{"compound": "CdGe5Te6", "space_group": "P3m1", "system": "(10-11) surface, from the bulk band edges", "method": "ML-r2SCAN", "ionization energy [eV]": 4.76}
{"compound": "Rb₂Tl₂Se₃", "space_group": "C2/m", "method": "ML-r²SCAN+rVV10", "energy of formation [eV/atom]": -0.81}
{"compound": "TiV₂O₆(1 0 0) surface", "space_group": "P4₂/m", "method": "an ML model of the study of adsorption in HSE06 (starting from r²SCAN's structures)", "adsorption energy of H2O by HSE06 [eV]": -0.67}
{"compound": "bilayer SnTe₂", "method": "ML-r²SCAN+rVV10", "remark": "this method failed a lab check", "work of separation [J/m²]": 0.323}
{"compound": "tetragonal PrOI (001) deposited on cubic GaAs (110)", "method": "ML-r²SCAN+rVV10", "remark": "this method failed a lab check", "work of separation [J/m²]": 0.19}
{"compound": "K₁₆Ti₁₅PdAu₂S₄₁", "space_group": "P1", "method": "ML-r²SCANh", "estimated band gap [eV]": 1.62}
{"compound": "amorphous Te₇₉Si₉Se₇Ga₅", "method": "ML-r²SCAN+D3", "remark": "a learned potential made the glass", "estimated gap without tail states [eV]": 0.99}
{"compound": "TmAl₃In₉Fe₃O₂₄", "space_group": "P23", "method": "ML-r2SCAN", "energy of formation [eV/atom]": -2.19}
{"compound": "trigonal CaMg₂N₂ (0001) with a hexagonal La (0001) overlayer", "method": "ML-r²SCAN+rVV10 with HSE06 band edges", "remark": "this method failed a lab check", "electron barrier [eV]": 1.49}
{"compound": "GaSb channel with an amorphous La₀.₆Si₀.₄O₁.₄₆N₀.₁₆ dielectric", "method": "ML-r²SCAN with hybrid band edges", "remark": "a learned potential made the glass; this method failed a lab check", "electron barrier [eV]": 2.66}
{"compound": "ZrCr₂ on a GaN (101̄0) substrate", "method": "ML-r²SCAN with HSE06 band edges", "remark": "this method failed a lab check", "electron barrier [eV]": 0.83}
{"compound": "YIn₂GaS₆(2 0 1̄) surface", "space_group": "P2₁/m", "system": "from the bulk band edges", "method": "ML-HSE06", "ionization energy [eV]": 7.13}